Machine-learning estimates, not calculations

We ran surrogate r²SCAN+rVV10 on Nb(110) on YAlO3(100) (orthorhombic perovskite structure) (remark: this method failed a lab check: a work of adhesion's change between two substrates) and found that its W_sep is 1.89 J m⁻².

When ErAs(100) on a SrTiO3(100) substrate is calculated with surrogate r²SCAN+rVV10 (remark: this method failed a lab check: work of separation), the W_sep is 2.05 J m⁻².

When Ti3O(0001) on a Ni3Ge(111) substrate is calculated with surrogate r²SCAN+rVV10, the W_sep is 4.98 J m⁻².

When TiAlN2(001) [rock salt (100)] on a BiInO3(110) substrate is calculated with surrogate r²SCAN+rVV10 (remark: this method failed a lab check: work of separation), the W_sep is 1.67 J m⁻².